Estimated by a model fitted to DFT

| Formula | Method | Remark | Result |
|---|---|---|---|
| WB(001) grown on NiAl(110) | surrogate r2SCAN+rVV10 | - | work of separation per unit area 3.81 J m⁻² |
| Pt₃Te₄(0001) grown on Cu₃Al(001) | surrogate r2SCAN+rVV10 | - | work of separation per unit area 1.15 J m⁻² |
| Ag(111) deposited on SrMoO₄(001) | surrogate r2SCAN+rVV10 | this method failed a lab check: a work of adhesion's change between two substrates | interface separation energy 0.49 J m⁻² |
| Pnma Co2Si(100) on R-3m PdCoO2(0001) | surrogate r2SCAN+rVV10 | - | work of separation per unit area 4.73 J m⁻² |
| R-3m RbTbSe2(0001) on C2/c SrGa4O7(110) | surrogate r2SCAN+rVV10 | - | work of separation per unit area 0.47 J m⁻² |
| ZrN(100) grown on Cu₂HgGeS₄(110) | surrogate r2SCAN+rVV10 | this method failed a lab check: work of separation | work of separation per unit area 1.47 J m⁻² |
| La₁₀Si₈O₃(101̄0) grown on Ti₃Al(101̄0) | surrogate r2SCAN+rVV10 | - | work of separation per unit area 2.82 J m⁻² |
| ZnTe(110) grown on AgGaSe₂(101) | surrogate r2SCAN+rVV10 | - | work of separation per unit area 0.28 J m⁻² |
| GeSe(001) grown on Li₃N(101̄0) | surrogate r2SCAN+rVV10 | - | work of separation per unit area 1 J m⁻² |
| MnIr(110) grown on Mo₂C(101) | surrogate r2SCAN+rVV10 | - | work of separation per unit area 4.25 J m⁻² |
| HfGeO₄(001) grown on hexagonal CdS(112̄0) | surrogate r2SCAN+rVV10 | - | work of separation per unit area 0.79 J m⁻² |
| AcH₂(110) grown on c-BN(110) | surrogate r2SCAN+rVV10 | this method failed a lab check: work of separation | work of separation per unit area 1.11 J m⁻² |